Approximate values: calculated results with some random noise added.

The approximate HSE06 number for the E_rel of the interface interstitial vs. the main interface site of the InAs/GaSb(001) heterojunction with an interfacial Cl interstitial (1.33×10¹⁴ per cm²) is -0.04 eV.
Within approximate r2SCAN, the E_rel (N site, AlN interior, main interface site = 0) for the AlN/GaN(0001) heterostructure with an interfacial N atom replaced by As (2.85×10¹⁴ per cm²) comes to about 1.54 eV.
Q: What is the approximate HSE06 energy with respect to the main interfacial site when replacing Ge in the germanium interior for substitutional Sb on Ge or Si sites at the Ge/Si(110) interface (1.59×10¹⁴ per cm²)? A: 0.00 eV.
With exchange and correlation described by approximate r2SCAN, the solute energy relative to the main interface site (substituted for Ga, second atomic layer on the GaAs side) for a substitutional Ge impurity (Al or Ga site) at the AlAs/GaAs(001) interface (1.56×10¹⁴ per cm²) is 0.04 eV.
For reference, the approximate r2SCAN solute energy relative to the main interface site (substituted for N, second atomic layer on the GaN side) for the In0.25Ga0.75N/GaN(0001) heterostructure with an interfacial N atom replaced by C (2.85×10¹⁴ per cm²) is about 0.12 eV.
Going by approximate r2SCAN, the E_rel (Si site, Si0.5Ge0.5 interior, main interface site = 0) for B replacing Ge or Si at the interface between Si0.5Ge0.5 and the Si(001) substrate (1.69×10¹⁴ per cm²) (remark: the alloy is an ordered stand-in) should be -0.12 eV.
When Sn replacing Ge or Si at the interface between Si0.75Ge0.25 and the Si(110) substrate (1.19×10¹⁴ per cm²) (remark: the alloy is an ordered stand-in) is treated with approximate r2SCAN, the substitutional impurity energy in the first atomic plane of silicon, referenced to the principal interfacial site is 0.03 eV.
The interstitial site energy in the bulk-like region of AlN, referenced to the main interfacial site that approximate HSE06 assigns to the AlN/GaN(0001) heterojunction with an interfacial Cl interstitial (2.85×10¹⁴ per cm²) is about 0.42 eV.
With the approximate HSE06 functional, the relative energy (Ge site in the 3rd Ge atomic layer vs. main interface site) for B_Ge or B_Si at the Si0.5Ge0.5/Ge(001) heterointerface (1.55×10¹⁴ per cm²) (remark: the alloy is an ordered stand-in) works out to about 0.0 eV.
Going by approximate HSE06, the energy of an interstitial in bulk Ge relative to the main interface site for the Ge/Si(001) heterojunction with Cl incorporated interstitially at the interface (1.69×10¹⁴ per cm²) (remark: another sort of site lies lower) should be 0.89 eV.
The entry for Al replacing Ge or Si at the interface between Si0.5Ge0.5 and the Si(111) substrate (1.95×10¹⁴ per cm²) (remark: the alloy is an ordered stand-in) records the approximate r2SCAN energy with respect to the main interfacial site when replacing silicon in the first atomic layer of Si0.5Ge0.5 as about 0.03 eV.
Evaluating the interstitial site energy in the bulk-like region of GaSb, referenced to the main interfacial site for the InAs/GaSb(001) heterojunction with an interfacial H interstitial (1.33×10¹⁴ per cm²) with approximate r2SCAN gives about 0.02 eV.
Estimated substitutional impurity energy in the first atomic plane of silicon, referenced to the principal interfacial site for substitutional Sn on Ge or Si sites at the Ge/Si(001) interface (1.69×10¹⁴ per cm²) (approximate HSE06): about -0.01 eV.
The table lists the approximate r2SCAN E_rel (As site, GaAs interior, main interface site = 0) for the AlAs/GaAs(001) heterostructure with an interfacial As atom replaced by Se (1.56×10¹⁴ per cm²) as about 0.05 eV.
The approximate r2SCAN functional places the E_rel (Ga site, Al0.25Ga0.75As interior, main interface site = 0) for a substitutional Sc impurity (Al or Ga site) at the Al0.25Ga0.75As/GaAs(001) interface (1.56×10¹⁴ per cm²) at about -0.01 eV.
Q: What is the approximate r2SCAN E_rel (Sb site, GaSb interior, main interface site = 0) for the InAs/GaSb(001) heterostructure with an interfacial Sb atom replaced by N (1.33×10¹⁴ per cm²)? A: about 0.3 eV.
